Q: What does ML-RPBE give for the (001) orthorhombic TiMn$_2$ surface (Fddd, orthorhombic)?
A: The adsorption energy of H by RPBE is -0.75 eV.